# Neural-network predictions for possibly hypothetical materials

* K₃Ge₂Ta₃O₁₃ (P6̄2m, #189): ML-DFT (r2SCAN) energy separation between the two highest valence bands 0.00 eV
* Fr₆ZrVZn₃F₂₃ (C2/c, #15): ML-DFT (r2SCAN) energy separation between the two highest valence bands 0.01 eV